# Properties predicted by machine learning for materials that may not exist

When the chalcopyrite AgGaTe2(103)/tetragonal SnO2(100) heterojunction is calculated with ML-r2SCAN+rVV10 with HSE06 band edges, the Ev(AgGaTe2) - Ev(SnO2) is 3.17 eV. When the cubic CaO(100)/tetragonal SrAu2O4(112) heterojunction, coincidence cell 2 is calculated with ML-r2SCAN+rVV10 with HSE06 band edges, the Ev(CaO) - Ev(SrAu2O4) is 0.21 eV. We ran ML-r2SCAN+rVV10 with HSE06 band edges on the cubic BP(100)/rhombohedral KLaO2(0001) heterojunction and found that its Ev(BP) - Ev(KLaO2) is -0.19 eV. When the kesterite Cu2ZnGeTe4(001)/tetragonal PrOBr(001) heterojunction is calculated with ML-r2SCAN+rVV10 with HSE06 band edges (remark: 4f levels left out), the Ev(Cu2ZnGeTe4) - Ev(PrOBr) is 2.73 eV. We ran ML-r2SCAN+rVV10 with HSE06 band edges on the cubic ScF3(110)/monoclinic BaBiO3(20-1) heterojunction and found that its Ev(ScF3) - Ev(BaBiO3) is -5.46 eV. When the cubic CsCl(110)/SiO2(100) (P4_12_12) heterojunction is calculated with ML-r2SCAN+rVV10 with HSE06 band edges, the Ev(CsCl) - Ev(SiO2) is 1.55 eV. When the cubic NaBr(110)/hexagonal MoS2(0001) heterojunction is calculated with ML-r2SCAN+rVV10 with HSE06 band edges, the Ev(NaBr) - Ev(MoS2) is -1.20 eV. We ran ML-r2SCAN+rVV10 with HSE06 band edges on P-3m1 MgCl2(0001) on Fdd2 Sr3P4(110), fit 2 and found that its Ev(MgCl2) - Ev(Sr3P4) is -5.39 eV. When the pyrochlore Ca2Ta2O7(110)/monoclinic ScTaO4(010) heterojunction is calculated with ML-r2SCAN+rVV10 with HSE06 band edges, the Ev(Ca2Ta2O7) - Ev(ScTaO4) is 1.69 eV. When the cubic RuSi(110)/cubic SnTe(100) heterojunction is calculated with ML-r2SCAN+rVV10 with HSE06 band edges, the Ev(RuSi) - Ev(SnTe) is -0.41 eV. When the monoclinic Ga2O3(100)/tetragonal MgAs4(100) heterojunction is calculated with ML-r2SCAN+rVV10 with HSE06 band edges, the Ev(Ga2O3) - Ev(MgAs4) is -3.39 eV. When the orthorhombic AgCuS(010)/hexagonal Mg3BN3(10-10) heterojunction is calculated with ML-r2SCAN+rVV10 with HSE06 band edges, the Ev(AgCuS) - Ev(Mg3BN3) is 0.32 eV. When the tetragonal ZrO2(001)/NaBrO3(11-20) (R3m) heterojunction is calculated with ML-r2SCAN+rVV10 with HSE06 band edges, the Ev(ZrO2) - Ev(NaBrO3) is 0.13 eV. We ran ML-r2SCAN+rVV10 with HSE06 band edges on the cubic Cu3NbS4(100)/orthorhombic YAlO3(100) heterojunction and found that its Ev(Cu3NbS4) - Ev(YAlO3) is 2.14 eV. When the hexagonal CdS(11-20)/hexagonal In2Se3(10-10) heterojunction is calculated with ML-r2SCAN+rVV10 with HSE06 band edges, the Ev(CdS) - Ev(In2Se3) is -0.47 eV. When P-3m1 Pr2O3(0001) on I4/mmm Ba2SnO4(001), fit 2 is calculated with ML-r2SCAN+rVV10 with HSE06 band edges (remark: 4f levels left out), the Ev(Pr2O3) - Ev(Ba2SnO4) is -0.19 eV. When the tetragonal BaTiO3(100)/orthorhombic Sr3Sn2O7(100) heterojunction is calculated with ML-r2SCAN+rVV10 with HSE06 band edges, the Ev(BaTiO3) - Ev(Sr3Sn2O7) is 0.50 eV. When the rhombohedral RbSmS2(10-11)/NaCl-type LiH(100) heterojunction is calculated with ML-r2SCAN+rVV10 with HSE06 band edges (remark: 4f levels left out), the Ev(RbSmS2) - Ev(LiH) is -0.80 eV. We ran ML-r2SCAN+rVV10 with HSE06 band edges on the olivine-type Ca2GeO4(010)/cubic InAs(100) heterojunction and found that its Ev(Ca2GeO4) - Ev(InAs) is -3.27 eV. When the tetragonal BPO4(100)/orthorhombic BaTiO3(100) heterojunction is calculated with ML-r2SCAN+rVV10 with HSE06 band edges, the Ev(BPO4) - Ev(BaTiO3) is -4.23 eV. When the cubic CsF(100)/orthorhombic Rb2PtS2(001) heterojunction is calculated with ML-r2SCAN+rVV10 with HSE06 band edges, the Ev(CsF) - Ev(Rb2PtS2) is -4.07 eV. When the cubic NaCl(110)/TiO2(101) (I4_1/amd) heterojunction is calculated with ML-r2SCAN+rVV10 with HSE06 band edges, the Ev(NaCl) - Ev(TiO2) is 0.14 eV. When Fm-3m CoO(100) on Fm-3m SrS(100) is calculated with ML-r2SCAN+rVV10 with HSE06 band edges, the Ev(CoO) - Ev(SrS) is 0.55 eV. We ran ML-r2SCAN+rVV10 with HSE06 band edges on the 1:2 ordered perovskite Ba3MgNb2O9(01-11)/orthorhombic Si2N2O(010) heterojunction and found that its Ev(Ba3MgNb2O9) - Ev(Si2N2O) is -0.92 eV. We ran ML-r2SCAN+rVV10 with HSE06 band edges on the tetragonal Ba2PbO4(110)/rhombohedral MgPdF6(01-12) heterojunction and found that its Ev(Ba2PbO4) - Ev(MgPdF6) is 2.84 eV. When the rhombohedral AgInO2(01-12)/hexagonal MoSe2(0001) heterojunction, coincidence cell 2 is calculated with ML-r2SCAN+rVV10 with HSE06 band edges, the Ev(AgInO2) - Ev(MoSe2) is -0.59 eV. When the pyrochlore Gd2Ti2O7(110)/cubic AlAs(110) heterojunction is calculated with ML-r2SCAN+rVV10 with HSE06 band edges (remark: 4f levels left out), the Ev(Gd2Ti2O7) - Ev(AlAs) is -3.09 eV. We ran ML-r2SCAN+rVV10 with HSE06 band edges on the tetragonal ZrO2(001)/orthorhombic InGaN2(100) [wurtzite (11-20)] heterojunction and found that its Ev(ZrO2) - Ev(InGaN2) is -2.12 eV. When the cubic PbS(111)/trigonal BaMg2P2(0001) heterojunction is calculated with ML-r2SCAN+rVV10 with HSE06 band edges, the Ev(PbS) - Ev(BaMg2P2) is 0.32 eV. We ran ML-r2SCAN+rVV10 with HSE06 band edges on the tetragonal Ba4As2O(101)/layered LiNbO2(0001) heterojunction and found that its Ev(Ba4As2O) - Ev(LiNbO2) is -0.02 eV. We ran ML-r2SCAN+rVV10 with HSE06 band edges on R-3c LaAlO3(01-12) on I-42d CuGaS2(101), fit 2 and found that its Ev(LaAlO3) - Ev(CuGaS2) is -1.67 eV. When Fm-3m Mg2Si(110) on Pmn21 Ag3PSe4(010) is calculated with ML-r2SCAN+rVV10 with HSE06 band edges, the Ev(Mg2Si) - Ev(Ag3PSe4) is 0.80 eV.